(20-3) Hf3TiO8 surface [P-1], from the bulk band edges
functional: ML-HSE06
ionization energy: 7.7 eV

(11-20) Cu2BeO3 surface [P-3m1], from the bulk band edges
functional: ML-HSE06
ionization energy: 6.7 eV